Machine-learning estimates (not first-principles results).

bilayer CrHCl by ML-r²SCAN+rVV10 (remark: this method failed a lab check) -> separation work 0.255 J m-2